Task: estimate the ML-r²SCAN+rVV10 result for melt-quenched amorphous Sn–La–Si–In–O (13.9 at.% Sn, 7.9 at.% La, 7.5 at.% Si, 6.4 at.% In and 64.3 at.% O) (remark: a learned potential made the glass).
Answer: E 95 GPa

Task: estimate the ML-r²SCAN+rVV10 result for melt-quenched amorphous Mg–Zr–Zn–O–N (22.4 at.% Mg, 14.1 at.% Zr, 12.2 at.% Zn, 28.8 at.% O and 22.6 at.% N) (remark: a learned potential made the glass).
Answer: E 122 GPa

Q: What does ML-r²SCAN+rVV10 give for melt-quenched amorphous In–Ti–Si–O (16.6 at.% In, 11.6 at.% Ti, 7.9 at.% Si and 63.9 at.% O) (remark: a learned potential made the glass)?
A: The E is 101 GPa.

Q: What does ML-r²SCAN+rVV10 give for amorphous Mg51Nb49 oxynitride with 42% N (remark: a learned potential made the glass)?
A: The E is 127 GPa.

Q: What does ML-r²SCAN+rVV10 give for melt-quenched amorphous MgGeSeS (atomic ratio Mg:Ge:Se:S = 6:6:77:11) (remark: a learned potential made the glass)?
A: The E is 13.6 GPa.

Q: What does ML-r²SCAN+rVV10 give for melt-quenched amorphous K–Te–Si–O (31.4 at.% K, 9.3 at.% Te, 8.3 at.% Si and 51 at.% O) (remark: a learned potential made the glass)?
A: The E is 28.2 GPa.

Task: estimate the ML-r²SCAN+rVV10 result for melt-quenched amorphous SiB0.328C0.125N0.109 (mass density 2.080 g cm⁻³) (remark: a learned potential made the glass).
Answer: E 110 GPa

Task: estimate the ML-r²SCAN+rVV10 result for melt-quenched amorphous Nb–Y–Si–O (25.7 at.% Nb, 2.95 at.% Y, 0.89 at.% Si and 70.46 at.% O) (remark: a learned potential made the glass).
Answer: E 69 GPa